{"compound": "Ba₃Sr₄Al₂ZnIn₆S₂₀", "space_group": "No. 2", "method": "ML-r²SCAN and r²SCAN+rVV10", "ε∞": 4.96}
{"compound": "BaCa2O3", "space_group": "Cmcm", "system": "(010) surface", "method": "ML-r²SCAN", "surface energy per unit area [J m-2]": 0.60}
{"compound": "Ge₁₅As₂P₄", "space_group": "No. 183", "method": "ML-r²SCAN+rVV10", "estimated VBM–CBM gap [eV]": 0.40}
{"compound": "Os(0001) on LaScO₃(001)", "method": "ML-r²SCAN+rVV10", "remark": "this method failed a lab check", "interface separation energy [J m-2]": 1.74}
{"compound": "Te₂Pd₃Pt(013) slab", "space_group": "No. 62", "method": "ML-RPBE", "oxygen adsorption energy calculated with the RPBE functional [eV]": 1.80}
{"compound": "cubic KMgF₃(100)/rhombohedral Ba₂BiSbO₆(112̄0) stack", "method": "ML-r²SCAN+rVV10 with HSE06 band edges", "VBO (KMgF₃ relative to Ba₂BiSbO₆) [eV]": -4.08}
{"compound": "Gd₂Ag₂O₂TeS", "space_group": "No. 99", "system": "substitutional boron impurity at the oxygen site (BO)", "method": "ML-HSE06", "remark": "further charges may be stable", "transition level ε(0/-) measured from the VBM [eV]": 0.83}
{"compound": "CaZrV₂O₈", "space_group": "No. 62", "method": "ML-GW (G0W0@r²SCAN)", "estimated VBM–CBM gap [eV]": 5.19}
{"compound": "fcc Pb(100)/rhombohedral NaTlO₂(101̄4)", "method": "ML-r²SCAN+rVV10", "remark": "this method failed a lab check", "work of separation per unit area [J m-2]": 0.85}
{"compound": "MgV₂O₆ (magnesium metavanadate)", "space_group": "No. 12", "system": "(001) facet, from the bulk band edges", "method": "ML-r²SCAN", "E_vac − E_VBM [eV]": 7.22}
{"compound": "amorphous ZrO₂ with a Ta₃Pt overlayer", "method": "ML-r²SCAN", "remark": "a learned potential made the glass", "unrelaxed interfacial separation energy per unit area [J m-2]": 3.63}
{"compound": "SmSc₃O₆", "space_group": "No. 11", "system": "native oxygen interstitial (Oᵢ), at the allowed chemical potentials that minimize its formation energy", "method": "ML-r²SCAN with HSE06 band edges", "remark": "further charges may be stable", "formation energy with the Fermi level at midgap [eV]": 2.46}
{"compound": "Ba₀.₅₇Nb₀.₃₂La₀.₀₈Si₀.₀₃O₁.₅₅ glass", "method": "ML-r²SCAN", "remark": "a learned potential made the glass", "εs": 15.5}
{"compound": "ZrSbSe(011) slab", "space_group": "No. 71", "method": "an ML model of the study of adsorption in HSE06 (starting from r²SCAN+rVV10's structures)", "hybrid-DFT (HSE06) adsorption energy for *O [eV]": 0.25}
{"compound": "amorphous Ti oxynitride with 42% N", "method": "ML-r²SCAN+rVV10", "remark": "a learned potential made the glass", "density ρ [g cm⁻³]": 4.19}
{"compound": "Hf₃TiSc₄", "space_group": "No. 221", "method": "ML-HSE06", "estimated VBM–CBM gap [eV]": 0.00}
{"compound": "Fe3Ge2", "space_group": "R-3m", "system": "Fe and Ge on each other's sites, charge: 0", "method": "ML-r²SCAN", "formation energy of a close antisite pair [eV]": 2.14}
{"compound": "Rb₂Pb₂O₃", "space_group": "No. 199", "method": "ML-r²SCAN", "r2SCAN electronic dielectric constant": 4.35}
{"compound": "BeIn₄Se₇", "space_group": "No. 5", "method": "ML-r²SCAN", "effective hole mass [m0]": 0.87}
{"compound": "(PH4)S·3HF", "space_group": "P1", "method": "ML-HSE06", "estimated VBM–CBM gap [eV]": 5.92}
{"compound": "Ir(111) on MgF₂(100)", "method": "ML-r²SCAN+rVV10 with HSE06 band edges", "electron injection barrier [eV]": 3.50}
{"compound": "CsZr₂N₃", "space_group": "No. 194", "system": "nitrogen vacancy hopping, ion charge: -3, path: the easiest", "method": "ML-HSE06 on a learned potential's paths", "migration barrier [eV]": 1.64}
{"compound": "Mg₃W₂H₁₈", "space_group": "No. 2", "method": "ML-HSE06", "ε∞": 3.56}
{"compound": "In₀.₃₇₅Al₀.₁₈₇₅Ga₀.₄₃₇₅As/In₀.₄₃₇₅Al₀.₅Ga₀.₀₆₂₅As interface (substrate: InP(001))", "method": "ML-HSE06+SOC", "remark": "this method failed a lab check", "VBO (In₀.₃₇₅Al₀.₁₈₇₅Ga₀.₄₃₇₅As relative to In₀.₄₃₇₅Al₀.₅Ga₀.₀₆₂₅As) [eV]": 0.20}